# ML estimates

an ML model of a learned potential gives amorphous Sb58Ta42 oxide a density (d) of 5.37 g/cm3.
an ML model of a learned potential predicts that amorphous Si₁₉.₅Y₁₆Al₃.₅O₄₇N₁₄ has a density (d) of 3.83 g/cm3.
an ML model of a learned potential gives amorphous Si₃₂.₁Sc₃.₆O₅₄.₁N₁₀.₃ a density (d) of 2.48 g/cm3.
an ML model of a learned potential gives amorphous Sb50Ta30La20 oxynitride with 31% N a density (d) of 6.09 g/cm3.